Estimated by a model fitted to DFT

ZrPtGe(100)/LaRh(010) interface by ML-predicted r2SCAN+rVV10 → work of separation per unit area 2.55 J m-2
Co(0001)/C49-type HfSi2(101) by ML-predicted r2SCAN+rVV10 (remark: this method has passed no lab check, and failed one on pairs that react) → interface separation energy 3.82 J m-2
RbDyS2(0001)/K2S3(110) interface by ML-predicted r2SCAN+rVV10 → work of separation per unit area 0.51 J m-2
AlGaAs2(112) [zincblende (110)]/SrHfO3(001) interface by ML-predicted r2SCAN+rVV10 → work of separation per unit area 1.62 J m-2
R-3m Y2C(0001) on Fddd RuAl2(101) by ML-predicted r2SCAN+rVV10 (remark: this method failed a lab check: work of separation) → work of separation per unit area 2.83 J m-2
Hf(0001)/Pd2Si(10-10) interface by ML-predicted r2SCAN+rVV10 → work of separation per unit area 4.24 J m-2
Ti(0001)/Rb2Te(110) interface by ML-predicted r2SCAN+rVV10 (remark: this method failed a lab check: work of separation) → work of separation per unit area 0.89 J m-2
CuAu(101)/TiAl-terminated antiperovskite-type Ti3AlC(111) by ML-predicted r2SCAN+rVV10 (remark: this method has passed no lab check, and failed one on pairs that react) → interface separation energy 3.61 J m-2
Pm-3m AuZn(100) on Fm-3m MnS(100) by ML-predicted r2SCAN+rVV10 (remark: this method failed a lab check: work of separation) → work of separation per unit area 1.12 J m-2
Pnma LaYO3(100) on R3m MoS2(0001) by ML-predicted r2SCAN+rVV10 → work of separation per unit area 0.5 J m-2
SrS(100)/MgH2(110) interface by ML-predicted r2SCAN+rVV10 → work of separation per unit area 0.49 J m-2
Fm-3m InTe(111) on Pm-3m Ba3SnO(111) by ML-predicted r2SCAN+rVV10 → work of separation per unit area 1.59 J m-2
P2/c InTaO4(010) on Fm-3m CaF2(111) by ML-predicted r2SCAN+rVV10 → work of separation per unit area 0.59 J m-2
ZrRu(111)/Pd13Te3(111) interface by ML-predicted r2SCAN+rVV10 → work of separation per unit area 4.52 J m-2
CaCrO4(100)/CaAgP(10-10) interface by ML-predicted r2SCAN+rVV10 → work of separation per unit area 1.02 J m-2
Ni2In3(01-11)/FeCo(110) interface by ML-predicted r2SCAN+rVV10 → work of separation per unit area 2.7 J m-2
Pm-3m CoGa(110) on Immm Sr2PdO3(001) by ML-predicted r2SCAN+rVV10 (remark: this method failed a lab check: work of separation) → work of separation per unit area 0.9 J m-2
NbIr3(110)/Se(10-10) interface by ML-predicted r2SCAN+rVV10 (remark: this method failed a lab check: work of separation) → work of separation per unit area 3.39 J m-2
P21/c Pt5Se4(001) on Pm-3m LiTl(100) by ML-predicted r2SCAN+rVV10 → work of separation per unit area 2.03 J m-2
Fm-3m NdS(100) on P63/mmc Co(10-10) by ML-predicted r2SCAN+rVV10 → work of separation per unit area 2.06 J m-2
Rh(100)/TmIn3(110) interface by ML-predicted r2SCAN+rVV10 → work of separation per unit area 3.67 J m-2
VIr3(110)/NaCl(100) interface by ML-predicted r2SCAN+rVV10 (remark: this method failed a lab check: work of separation) → work of separation per unit area 0.7 J m-2
CuAl2(110)/Sc2C(01-11) interface by ML-predicted r2SCAN+rVV10 → work of separation per unit area 2.24 J m-2
Pbcn Rh2S3(010) on F-43m AlSb(110) by ML-predicted r2SCAN+rVV10 → work of separation per unit area 1.67 J m-2